Surrogate-model predictions

ZrO2 in P42/nmc, Hf_Zr–V_Zr pair carrying total charge -4, tetragonal; estimated r2SCAN; activation energy for migration: 3.2 eV
monoclinic HfO2, extra Be atom between lattice sites immediately neighbouring one Fe atom in an interstitial position; estimated HSE06 (remark: shallow levels aren't counted); transition level for +6/+5 relative to the VBM: 0.52 eV